Within ML-evGW0, schiavinatoite (NbBO4) is found to have a predicted energy band gap of 4.9 eV.
amorphous Al72Ti28 oxide was studied in ML-r2SCAN with HSE06's shift (remark: a learned potential made the glass; this method failed a lab check), where its predicted Eg (Tauc) equals 4.3 eV.
A dilute W solute in Mn (P4132) was studied in ML-r2SCAN, where its solution energy relative to the elemental solute equals 0.6 eV.
a film of CuTe on diamond(111) was studied in ML-r2SCAN with HSE06 band edges (remark: this method failed a lab check), where its n-type SBH equals 4.0 eV.
Within ML-r2SCAN+rVV10 with HSE06 band edges, Pt(111) on a spinel-structured MgGa2O4(001) substrate is found to have an n-type SBH of 2.4 eV.
Within ML-r2SCAN on a learned potential's paths, silicon vacancy hopping in Ti8GeSi7 (P-1) (path: the easiest) is found to have an activation energy for migration of 1.0 eV.
B6H11FeO4 (C2) was studied in ML-r2SCAN+rVV10, where its hole effective mass mh* equals 19 m₀.
Within ML-r2SCAN+U and HSE06, Ca2Mn(AlO3)2 (C2/m) is found to have a high-frequency dielectric constant ε∞ of 3.3.
BaMg2N2 (I4/mcm) was studied in ML-HSE06 with spin-orbit coupling where it matters, averaged at 300 K, over all directions, where its avg. mh* at the HSE06 level equals 1.3 m₀.
the Ag0.5K0.5TaO3/YLuO3 heterojunction, strained to GdScO3 (001) was studied in an ML model of a dielectric-dependent hybrid with spin–orbit coupling (remark: this method failed a lab check), where its barrier height for electrons going from K0.5Ag0.5TaO3 to YLuO3 equals 3.1 eV.
hexagonal WN(10-10)/X1-La2SiO5(10-1) was studied in ML-r2SCAN+rVV10 with HSE06 band edges (remark: this method failed a lab check), where its n-type SBH equals 3.2 eV.
Within ML-r2SCAN+rVV10, amorphous N94Hf6 oxynitride with 25% N (remark: a learned potential made the glass) is found to have a Young modulus of 42 GPa.
A (110) slab of NdAlO3 (Pm-3m) was studied in an ML model of the study of adsorption in HSE06+D4 (starting from r2SCAN's structures), where its energy of adsorption of NH3 from the D4-corrected HSE06 hybrid functional equals -1.3 eV.
Si8H10N4O4S (P-1) was studied in ML-r2SCAN+rVV10, where its hole effective mass mh* equals 8 m₀.
the Ga0.8125Al0.1875N/Zn0.8125Mg0.1875O heterojunction, strained to ZnO (10−10) was studied in ML-HSE06 with spin–orbit coupling (remark: this method failed a lab check), where its barrier height for holes going from Al0.1875Ga0.8125N to Mg0.1875Zn0.8125O equals 0.1 eV.
Within ML-r2SCAN, Mg10SnSb6P2 (P-6) is found to have an average lattice thermal conductivity κL at 300 K without isotope scattering (Boltzmann transport equation, r2SCAN) of 1.0 W/mK.